Estimated by a model fitted to DFT

| Formula | Functional | Remark | Result |
|---|---|---|---|
| I41md NbAs(001) on Pm-3m Ca3SnO(100) | surrogate r2SCAN+rVV10 | this method failed a lab check: work of separation | work of separation (WoS) 1.7 J/m^2 |
| Pm-3m TiTc(111) on R-3c Ga2O3(0001) | surrogate r2SCAN+rVV10 | this method failed a lab check: work of separation | work of separation (WoS) 2.9 J/m^2 |
| film of P6_3/mmc Ru(10-10) on P-6m2 ZrTe(10-10) | surrogate r2SCAN+rVV10 | - | work of separation (WoS) 2.3 J/m^2 |
| I4/mcm W5Si3(100) on Pnma Ca2Sn(100) | surrogate r2SCAN+rVV10 | this method failed a lab check: work of separation | work of separation (WoS) 2.1 J/m^2 |
| film of Fm-3m Cu(100) on Pm-3m NbO(100) | surrogate r2SCAN+rVV10 | - | work of separation (WoS) 3.1 J/m^2 |
| Bi2O3(−101)/Cr(110) interface | surrogate r2SCAN+rVV10 | this method failed a lab check: a work of adhesion's change between two substrates | interfacial cleavage energy 2.1 J/m^2 |
| P63/mmc Ta2GaC(0001) on C2/c CaAl4O7(100) | surrogate r2SCAN+rVV10 | this method failed a lab check: work of separation | work of separation (WoS) 2 J/m^2 |
| HfSiO4(101)/Ru(0001) interface | surrogate r2SCAN+rVV10 | this method failed a lab check: a work of adhesion's change between two substrates | interfacial cleavage energy 1.4 J/m^2 |
| ScB2(10−11)/Al(111) interface | surrogate r2SCAN+rVV10 | this method has passed no lab check, and failed one on pairs that react | interfacial cleavage energy 2.3 J/m^2 |
| Pm-3m Sc3InN(110) on Pa-3 PdSb2(110) | surrogate r2SCAN+rVV10 | - | work of separation (WoS) 2.9 J/m^2 |
| P63/mmc Pt2Si3(0001) on Pmmn TaNi3(100) | surrogate r2SCAN+rVV10 | - | work of separation (WoS) 3.9 J/m^2 |
| film of Cmcm YGe3(001) on P6_3/m Ba4Ta2O9(0001) | surrogate r2SCAN+rVV10 | this method failed a lab check: work of separation | work of separation (WoS) 0.7 J/m^2 |
| Pm-3m ScPt3(111) on I4/mmm MoSi2(101) | surrogate r2SCAN+rVV10 | - | work of separation (WoS) 3.9 J/m^2 |
| film of Pnnm InS(101) on I4/mcm BaTe2(101) | surrogate r2SCAN+rVV10 | - | work of separation (WoS) 0.6 J/m^2 |
| film of Fm-3m LuS(100) on Pm-3n Nb3Au(110) | surrogate r2SCAN+rVV10 | - | work of separation (WoS) 2.5 J/m^2 |
| film of F-43m ScPtSb(110) on I-4 BPO4(100) | surrogate r2SCAN+rVV10 | - | work of separation (WoS) 1 J/m^2 |